Mo (space group Im-3m), dilute V solute; ML-r2SCAN; heat of solution ΔH_sol from the pure element -0.51 eV